Machine-learning estimates, not calculations

1. wurtzite GaN (P63mc), Sn_Ga–Li_i: surrogate HSE06 (remark: shallow levels aren't counted) (0/2+) level relative to the valence band maximum 3.04 eV
2. antiferrodistortive TiSrO3, Ga_O–Sr_i: ML-HSE06 (remark: shallow levels aren't counted) (2+/3+) level relative to the valence band maximum 2.26 eV